Task: estimate the ML-r²SCAN+rVV10 with HSE06 band edges result for Se_Zn in SrZnSe2 [P3m1, trigonal] (growth conditions most conducive to defect formation) (remark: further charges may be stable).
Answer: formation energy with Fermi level in mid gap 1.17 eV

Task: estimate the ML-r²SCAN+rVV10 with HSE06 band edges result for Ga on Al's site in InGaAl2S6 [C2/c] (in the growth that favours it most) (remark: further charges may be stable).
Answer: formation energy with Fermi level in mid gap 0.02 eV

Task: estimate the ML-r²SCAN+rVV10 with HSE06 band edges result for N_Te in alpha-gallium germanium telluride (growth conditions most conducive to defect formation) (remark: further charges may be stable).
Answer: formation energy with Fermi level in mid gap 1.71 eV

Task: estimate the ML-r²SCAN with HSE06 band edges result for interstitial H in Ba2SrO3 [Immm] (in the growth that favours it most) (remark: further charges may be stable).
Answer: formation energy with Fermi level in mid gap 0.48 eV

Task: estimate the ML model of the study of a defect (r²SCAN, against HSE06's band edges) result for V on Bi's site in Bi2MoO6 [Aea2] (remark: further charges may be stable).
Answer: defect's formation energy in mid-gap, under the growth that favours it 0.48 eV

Task: estimate the ML-r²SCAN+rVV10 with HSE06 band edges result for Ni vacancy in C8H20N10Ni [P1] (in the growth that favours it most) (remark: further charges may be stable).
Answer: formation energy with Fermi level in mid gap 1.81 eV

Q: What does ML-r²SCAN with HSE06 band edges give for H_i in trihafnium tetranitride (Hf3N4) [I-43d, cubic] (growth conditions most conducive to defect formation) (remark: further charges may be stable)?
A: The formation energy with Fermi level in mid gap is 1.92 eV.

Task: estimate the ML-r²SCAN+rVV10 with HSE06 band edges result for Li on Mg's site in SrMg2N2 [P-3m1] (in the growth that favours it most) (remark: further charges may be stable).
Answer: formation energy with Fermi level in mid gap 0.52 eV